Properties predicted by machine learning for known or invented materials (not first-principles results)

ML-r²SCAN run on hexagonal Ni₃GeC₂ (P6₃/mmc), paired Ge-on-Ni and Ni-on-Ge antisites, charge: 0 finished: defect formation energy E_form of a closely spaced antisite pair = 2.28 eV
ML-r²SCAN run on triclinic C₆H₆CdN₄ (P1̄) (remark: without LO-TO splitting) finished: top zone-centre optical mode = 3174 cm^-1
ML-HSE06 run on KMgRhBr4Cl2 (P1) finished: estimated bandgap energy = 2.90 eV
ML-r²SCAN run on film of Co₃Sc on a-Al₂O₃ (remark: a learned potential made the glass; this method failed a lab check) finished: EWF = 3.72 eV
ML-r²SCAN run on orthorhombic Fr₂KZr₃C₂O₇ (Fmm2) finished: modulus of rigidity = 31.2 GPa
ML-r²SCAN+rVV10 with HSE06 band edges run on I4/mcm CuAl2(110) on R-3m CdCN2(01-12) (remark: this method failed a lab check) finished: φBn = 1.55 eV
ML-r²SCAN+rVV10 run on C2H8Na2Cl8Se8 (C2/c) finished: estimated bandgap energy = 1.30 eV
ML-HSE06 run on glassy aluminum-germanium-tellurium-selenium (19 at.% Al, 28 at.% Ge, 20 at.% Te and 33 at.% Se) (remark: a learned potential made the glass) finished: estimated Eg (without band tails) = 1.93 eV
ML-r²SCAN run on triclinic Sr₆Mg₄Ga₁₂Ni₃Pd₁₀Pt₅ (P1̄) finished: free-carrier plasma frequency = 3.51 eV
ML-r²SCAN run on ScNi/diamond(110) interface finished: interfacial energy γ = 2.94 J/m^2
ML-r²SCAN run on monoclinic Y₅BTeO₁₂ (C2), temperature: 300 finished: κL (avg., isotopically pure, 300 K, r2SCAN-BTE) = 5.2 W/(m·K)
ML-r²SCAN+U run on rhombohedral BaUCl₆ (R3̄) finished: formation energy = -2.41 eV atom⁻¹
ML-r²SCAN+rVV10 run on trigonal GeS₂ (P3̄m1) finished: κL (avg., isotopically pure, 300 K, r2SCAN-BTE) = 10.1 W/(m·K)
ML-r²SCAN run on monoclinic TbAuMo₂S₈ (P2/c), (010) face (remark: 4f levels left out) finished: ionization potential (IP) = 5.97 eV
an ML model of a dielectric-dependent hybrid + spin-orbit coupling run on β-(AlₓGa₁₋ₓ)₂O₃ (x = 0.75)/β-Al₀.₅In₀.₂₅Ga₁.₂₅O₃ heterostructure grown on β-Al₀.₇₅Ga₁.₂₅O₃(001) (remark: this method failed a lab check) finished: barrier height for electrons going from β-Al₁.₅Ga₀.₅O₃ to β-Al₀.₅In₀.₂₅Ga₁.₂₅O₃ = -1.19 eV
ML-r²SCAN run on triclinic La₂Si₂O₇ (P1) finished: κL (avg., isotopically pure, 300 K, r2SCAN-BTE) = 1.91 W/(m·K)